Output of a DFT surrogate for materials that may not exist.

Compound, Space group, System, Theory, Remark, Result
CuFe2O4, P4122, (110) surface, ML-r²SCAN, -, IP 5.34 eV
MnN4Ti2Zn, #82, -, ML-DD-RSH-CAM with spin-orbit coupling, -, estimated E_gap 2.68 eV
Sb2Te(0001) deposited on B4C(010), -, -, ML-r2SCAN+rVV10 with HSE06 band edges, this method failed a lab check, electron barrier height 1.95 eV
Hf (hafnium), #191, dilute solid solution of silicon, ML-r²SCAN, -, impurity solution energy relative to its pure element -0.58 eV
"GaP(110)/Bi2Al4O9(010) stack, coincidence cell 4", -, -, ML-r2SCAN+rVV10 with HSE06 band edges, -, ΔE_v (film relative to the substrate) 2.17 eV
Cr(110) deposited on ScAlN2(110) [wurtzite (10-10)], -, -, ML-r2SCAN+rVV10 with HSE06 band edges, this method failed a lab check, electron barrier height 1.49 eV
Ag3NbO2S2, #35, N(S) center, ML-DD-RSH-CAM, further charges may be stable, (0/-1) thermodynamic transition level above the valence band edge 1.11 eV
OZr6, #162, -, ML-r²SCAN, -, estimated E_gap 0.00 eV
Y (yttrium), #191, dilute solid solution of gallium, ML-r²SCAN, -, impurity solution energy relative to its pure element -1.00 eV
Ag5CrCl8, Cmmm, -, ML-r2SCAN+U, -, hole effective mass 1.48 m0
WSi2N4 monolayer supported on AuAl2(111), -, -, ML-r2SCAN+rVV10, -, rigid work of separation 0.30 J m⁻²
I2PdPo, #11, -, ML-r2SCAN+rVV10, -, formation enthalpy -0.27 eV per atom